Surrogate-model predictions for known or invented materials (not calculations)

Q: What does ML-r2SCAN give for Ga8In3Cr3 (Immm)?
A: The C_abs/V of a small sphere in water (400–700 nm) is 9.2 μm²/μm³.

Task: estimate the ML-r2SCAN result for CaRu4Sb2 (P21/m).
Answer: C_abs/V of a small sphere in water (400–700 nm) 11.8 μm²/μm³

Task: estimate the ML-r2SCAN result for Ru2CaC2 (Fddd).
Answer: C_abs/V of a small sphere in water (400–700 nm) 11.5 μm²/μm³

Task: estimate the ML-r2SCAN result for TaMg2 (P-3m1).
Answer: C_abs/V of a small sphere in water (400–700 nm) 12.4 μm²/μm³

Q: What does ML-r2SCAN give for CuMn4Ta (C2/m)?
A: The C_abs/V of a small sphere in water (400–700 nm) is 12.4 μm²/μm³.

Task: estimate the ML-r2SCAN result for Ti3InN5 (P4/nmm).
Answer: C_abs/V of a small sphere in water (400–700 nm) 9.3 μm²/μm³

Q: What does ML-r2SCAN give for Ti4BBi2 (I4/mmm)?
A: The C_abs/V of a small sphere in water (400–700 nm) is 12.5 μm²/μm³.

Task: estimate the ML-r2SCAN result for TaNbSiFe (Pmmn).
Answer: C_abs/V of a small sphere in water (400–700 nm) 11.4 μm²/μm³

Task: estimate the ML-r2SCAN result for FePd2ZnO6 (Cmmm).
Answer: C_abs/V of a small sphere in water (400–700 nm) 11.1 μm²/μm³

Q: What does ML-r2SCAN give for AgPd2Sr2 (Immm)?
A: The C_abs/V of a small sphere in water (400–700 nm) is 23.9 μm²/μm³.

Task: estimate the ML-r2SCAN result for rutile-type CoO2.
Answer: C_abs/V of a small sphere in water (400–700 nm) 12.9 μm²/μm³

Q: What does ML-r2SCAN give for Zn2Ni9W (I4/mmm)?
A: The C_abs/V of a small sphere in water (400–700 nm) is 11.6 μm²/μm³.